Estimates, from a fitted model

Columns: ML-estimated bandgap [eV]; ML-estimated Youngs modulus [gigapascals]; ML-estimated average atomic volume [Å³/atom]; ML-estimated coefficient of thermal conductivity [W/(m K)]; ML-estimated Debye temperature [K]
Zn₂Ag₄Ge₂PtSe₁₀ 1.34 46.1 23.8 0.50 193
GeTe₃Bi 0.15 38.7 32.2 0.71 163
BiCuOS₀.₂Se₀.₈ 0.83 83 17.19 0.8 250
Ce2Se3BrO 1.35 54 25.4 1.1 205
CrInBi₂O₆ 1.85 151 13.09 1.8 340
CsGe0.7Sn0.3I3 1.53 18.5 43.6 0.36 122
Rb₂VLiSe₄ 1.66 18.2 30.6 0.8 152
LiCu₂GdSe₄ 0.90 54 20.4 4.1 218
Li₂TaBr₆ 1.34 22.0 26.2 0.78 148
(PH₄)₂SnCl₆ 4.31 12.0 17.54 1.0 184
Ca₂Mg₁.₈Ni₀.₂As₂O 1.36 103 19.72 2.3 365
CaEu₃HBr₁₀ 3.08 26.5 30.2 0.80 151
Na₂Ag₄S₃ 1.38 41.1 20.2 0.51 205
DyMn₃TaO₁₀ 1.67 224 10.92 2.5 503
MgAgSb₃O₉ (Pcca) 2.93 194 12.05 4.7 456
Ga₀.₉₆Ir₀.₀₄P 2.01 132 20.2 26 424